glassy S33Sb11Se43Si13 by ML-HSE06 (remark: a learned potential made the glass) → predicted band gap E_g excluding band-tail states 2.33 eV
Cu3Fe4As6O24 (C2/c, No. 15) by ML-r²SCAN+U → bulk modulus 105 GPa
ordered Sr3.5Ca3.5Te4Se3.5S3.5 (P1, No. 1) by ML-r²SCAN+rVV10 → electron band mass 0.36 m₀
glassy Sn0.43Ga0.35Ge0.2In0.02O1.815 by ML-r²SCAN+rVV10 (remark: a learned potential made the glass) → formation energy -1.80 eV per atom